Calculated results with some random noise added

approximate HSE06 run on 3C-SiC (F-43m), 1NN complex of the V_Si defect with O substituting for C (remark: v_Si(+1) can rearrange into a lower defect; v_Si can rearrange into a lower defect) finished: binding energy at E_F = the valence band's top = 2.55 eV
approximate HSE06 run on monoclinic HfO2, Si_Hf-O_i complex (remark: some electrons of Si_Hf–O_i(-4) may be the host's own; Si_Hf–O_i(-4) may not be converged; some electrons of Si_Hf(-2) may be the host's own) finished: binding energy evaluated at the conduction band's bottom = 0.01 eV